Within ML-r²SCAN, a (10-14) slab of YScZr2N4 (space group R-3m) is found to have a surface energy σ of 1.44 J/m^2.

The (110) surface of Ti3NbN (space group Pm-3m) was studied in ML-r²SCAN, where its surface energy σ equals 2.51 J/m^2.

A (110) slab of Hf2CoAl8 (space group P4/mmm) was studied in ML-r²SCAN, where its surface energy σ equals 1.69 J/m^2.

A (130) slab of PdTi2O6 (space group Cmmm) was studied in ML-r²SCAN, where its surface energy σ equals 1.15 J/m^2.